Machine-learning estimates, not calculations

Crystal  Symmetry  Case  Method  Result
baddeleyite-type HfO2  -  complex of a Cu_i interstitial and a Ni atom at an interstitial site  ML-predicted HSE06  defect-pair binding energy for Cu_i(-1) + Ni_i(-1) → Cu_i–Ni_i(-2) 0.54 eV
β-Ga2O3  -  F on O's site next to Ni on Ga's site  surrogate HSE06  defect-pair binding energy for F_O(+1) + Ni_Ga(+1) → F_O–Ni_Ga(+2) -0.4 eV
4H-SiC  P63mc  Cr_i interstitial next to a F_i interstitial  estimated HSE06  binding energy for Cr_i(0) + F_i(-1) → Cr_i–F_i(-1) 0.64 eV